Estimates for ideal, clean interfaces

compound	method	remark	work of separation [J/m²]
CrB-type TaB(111)/anti-ThCr2Si2-type Gd$_2$BiO$_2$(101)	surrogate r²SCAN+rVV10	-	2.03
Ni(111) on KBr(001) (rock salt structure)	surrogate r²SCAN+rVV10	this method failed a lab check: a work of adhesion's change between two substrates	0.47
Pa-3 RuS2(100) on P42/nmc ZrO2(001)	surrogate r²SCAN+rVV10	-	0.83
cubic Fe(100)/orthorhombic RbO(011)	surrogate r²SCAN+rVV10	this method failed a lab check: work of separation	0.01